Neural-network predictions for known or invented materials

We ran ML-DFT (r2SCAN) on Ni2IrAuZn4 [Cm] and found that its predicted Eg is 0.0 eV.
We ran ML-hybrid DFT (HSE06) on Si20.3Mg6.2La5.4Ti4.4O63.7 glass (remark: a learned potential made the glass) and found that its predicted energy gap including band tails is 4.8 eV.